Rough figures, taken from calculations and perturbed at random

N on O's site next to interstitial H in Si2N2O [Cmc21] was studied in approximate HSE06, where its transition level (2-/0) below Ec equals 1.72 eV.

Within approximate HSE06, the (Mg_Sc + N_O) complex in cubic scandium(III) oxide is found to have a complex binding energy ((Mg_Sc–N_O)′ formed from Mg_Sc′ + N_O^{×}, energy cost of separating the pair) of -0.22 eV.